Q: What does ML-DFT-r2SCAN give for the (0001) surface of SiC in P3m1?
A: The surface energy γ is 3.64 J/m^2.

Task: estimate the ML-DFT-r2SCAN result for the (001) surface of BaMgAl$_{4}$Co$_{3}$ in P4/nmm.
Answer: surface energy γ 0.24 J/m^2

Task: estimate the ML-DFT-r2SCAN result for the (010) surface of Zn$_{15}$GeGa$_{8}$B$_{8}$O$_{32}$ in C2.
Answer: surface energy γ 0.61 J/m^2

Task: estimate the ML-r²SCAN+U result for the (001) surface of Ca$_{3}$Ni$_{4}$Mn(WO$_{4}$)$_{8}$ in C2/m.
Answer: surface energy γ 0.81 J/m^2